Formula & Functional & Remark & Predicted Eg excluding tail states [eV] \\
\hline
amorphous As29S57Se14 & ML-r²SCAN+D3 & a learned potential made the glass & 1.98 \\
amorphous Se75Sb16Te9 & ML-HSE06 & a learned potential made the glass & 1.49 \\